crystal & space group & system & functional & remark & transition level above valence band (+1/0) [eV] \\
\hline
luzonite-type In0.25Ga0.75N & - & O substitutional on N (O_N) & ML-HSE06 & further charges may be stable & 2.1 \\
Lu2Sn2O7 & Fd-3m & Hf substitutional on Lu (Hf_Lu) & ML-HSE06 & further charges may be stable & 4.2 \\
In2MoO4(TeO3)2 & P21/c & N substitutional on O (N_O) & ML-r²SCAN+rVV10 with HSE06 band edges & further charges may be stable & 1.1 \\
GeSi7 & I-42m & Si on Ge's site & ML-r²SCAN with HSE06 band edges & further charges may be stable & 0.0 \\
ordered Hg0.125Cd0.875Te & F-43m & Li substitutional on Cd (Li_Cd) & ML-HSE06 & further charges may be stable & 0.0 \\
Cd3TeS2 & Fdd2 & Mo substitutional on Cd (Mo_Cd) & ML-r²SCAN+rVV10 with HSE06 band edges & further charges may be stable & 1.3 \\
LaAu5S4 & P-1 & Eu substitutional on Au (Eu_Au) & ML-HSE06 & further charges may be stable & 1.3 \\
BaZnSe2 & I-42d & Se-on-Ba antisite defect (Se_Ba) & ML-r²SCAN with HSE06 band edges & further charges may be stable & 0.3 \\